Surrogate-model predictions

monoclinic HfO2, Na on Hf's site next to Si on Hf's site by ML-estimated HSE06 → binding energy (positive if they attract) (Na_Hf(0) + Si_Hf(0) → Na_Hf–Si_Hf(0)) 1.48 eV